# Neural-network predictions for possibly hypothetical materials

When O-site Cl in Mg4Al6O13 (magnesium aluminum oxide) (I-43m) is calculated with ML-r2SCAN with HSE06 band edges (remark: further charges may be stable), the (0/−) CTL above the VBM is 5.80 eV.
When a NbC(100) contact to single-layer WSi2N4 is calculated with ML-r2SCAN+rVV10, the ideal work of separation (unrelaxed) is 0.43 J m⁻².
We ran ML-r2SCAN on a neutral O vacancy in ordered CaHf0.125Ti0.875O3 (I4mm) (O-rich conditions) and found that its ΔE_f is 5.20 eV.
We ran ML-r2SCAN on a (101)-oriented surface of YEr4Mn2Cu4Ni4 (C2/c) and found that its surface energy per unit area is 1.53 J m⁻².
We ran ML-r2SCAN+rVV10 on BeGa2GeP4 (I-42m) and found that its average electron effective mass is 0.40 m_0.
We ran ML-r2SCAN+rVV10 on amorphous La0.68Nb0.32Ox (remark: a learned potential made the glass) and found that its tensile modulus is 79 GPa.
We ran ML-r2SCAN on a (011)-oriented surface of double perovskite La2NiOsO6 (from the bulk band edges) and found that its VBM depth below vacuum is 3.25 eV.
We ran ML-r2SCAN on Li18ScGe3S6N7 (P-1) (at a temperature of 300 K) and found that its lattice thermal conductivity without isotope scattering is 2.40 W/m-K.
We ran ML-r2SCAN on Co3Ag2Te13Pd2 (Cmcm) and found that its shear modulus of elasticity is 25.2 GPa.
We ran ML-r2SCAN on VB2O4 (Pnnm) (remark: without LO-TO splitting) and found that its highest Γ-point phonon frequency is 1212 cm^-1.
When paired Ni-on-W and W-on-Ni antisites in W3Ni20B6 (tungsten nickel boride) (Fm-3m) (charge: 0) is calculated with ML-r2SCAN, the site-exchange energy for two neighboring atoms is 1.00 eV.
We ran ML-r2SCAN on a dilute solid solution of calcium in molybdenum (Mo) and found that its E_sol relative to the pure solute element is 2.86 eV.
When Na2BiPt2AuS6 (P-1) is calculated with ML-r2SCAN, the formation energy from the elements is -0.66 eV/atom.
We ran ML-HSE06 + spin-orbit coupling on Al0.5625Ga0.4375As0.6875P0.3125/AlAs0.3125P0.6875 on AlAs0.0625P0.9375(001) (remark: this method failed a lab check) and found that its conduction band offset of AlAs0.3125P0.6875 with respect to Al0.5625Ga0.4375As0.6875P0.3125 is -0.29 eV.
When a (111)-oriented surface of FeRu3N (iron ruthenium nitride) (Pm-3m) is calculated with ML-r2SCAN, the work function is 5.23 eV.
When LaReO4(CO3) (Pca21) is calculated with ML-r2SCAN+rVV10, the estimated band gap is 3.79 eV.
When Zr-site Mn in ordered Hf0.25Zr0.75O2 (P1) (growth conditions giving the lowest defect formation energy) is calculated with ML-r2SCAN with HSE06 band edges (remark: further charges may be stable), the defect formation energy at mid-gap is 0.95 eV.
We ran ML-r2SCAN+U+rVV10 on K2TlMnCl8 (P-1) and found that its average electron effective mass is 4.3 m_0.
When a ZrN(100) contact to single-layer arsenene is calculated with ML-r2SCAN+rVV10, the ideal work of separation (unrelaxed) is 1.34 J m⁻².
We ran ML-r2SCAN on Ni6CuAl5 intermetallic (P63mc) and found that its plasma frequency ω_p is 5.27 eV.
When a BiScO3/CaZrO3 heterostructure, pseudomorphic on SrTiO3(001) is calculated with an ML model of a dielectric-dependent hybrid + spin-orbit coupling (remark: this method failed a lab check), the conduction band offset of CaZrO3 with respect to BiScO3 is 1.36 eV.
We ran ML-HSE06 on a (211)-oriented surface of C30H34O2 (I-42m) (from the bulk band edges) and found that its VBM depth below vacuum is 5.83 eV.
We ran ML-r2SCAN+rVV10 with HSE06 band edges on cubic BaS(100) covered by monoclinic Ni3Sn4(001) (remark: this method failed a lab check) and found that its electron Schottky barrier is 0.82 eV.
When half-Heusler ThRhSb is calculated with ML-r2SCAN+rVV10, the shear modulus of elasticity is 49.0 GPa.
We ran ML-r2SCAN on a (130)-oriented surface of Na5Nd4Ge4O16F (I-4) (remark: 4f levels left out) and found that its VBM depth below vacuum is 5.22 eV.
We ran ML-r2SCAN+rVV10 with HSE06 band edges on V(110) on SrO(001) (rock salt structure) and found that its electron Schottky barrier is 0.69 eV.
When Te-site Nb in lanthanum oxytelluride (La2O2Te) (I4/mmm) is calculated with ML-HSE06 (remark: further charges may be stable), the (+/0) CTL above the VBM is 1.34 eV.
We ran ML-r2SCAN+rVV10 on TlYMgCl6 (thallium yttrium magnesium chloride) (P-31c) and found that its average electron effective mass is 1.66 m_0.
When Hf-site Nb in Ca3HfTi2N6 (calcium hafnium titanium nitride) (C2/m) (growth conditions giving the lowest defect formation energy) is calculated with ML-r2SCAN with HSE06 band edges (remark: further charges may be stable), the defect formation energy at mid-gap is -0.40 eV.
When amorphous HfSiYOx (Hf:Si:Y = 82:10:8) is calculated with ML-r2SCAN with HSE06's shift (remark: a learned potential made the glass; this method failed a lab check), the estimated optical band gap (Tauc) is 5.59 eV.
When a (221)-oriented surface of Au3Ag5 intermetallic (Cmmm) is calculated with ML-r2SCAN, the E_ads(O) from r2SCAN is 1.87 eV.
We ran ML-r2SCAN with HSE06 band edges on Zn-site Li in ordered ZnSn0.5Si0.5P2 (I-4) (growth conditions giving the lowest defect formation energy) (remark: further charges may be stable) and found that its defect formation energy at mid-gap is 0.30 eV.